Estimates, from a fitted model

Table 1. Selected properties of lanthanum chromium telluride (LaCr2Te). ML-estimated formation enthalpy: -0.56 eV/atom
Q: What is the ML-estimated lattice parameter a of niobium aluminum carbide (Nb5Al2C3) (space group No. 166)?
A: 2.823 ångströms.
In contrast, Fe0.92Dy0.08F3 (R-3c) has an ML-estimated band-gap energy of 3.7 eV.
For comparison, Cu1.93Mg0.9212Cd0.0588Si1.03S4 has an ML-estimated bandgap of 3.51 eV.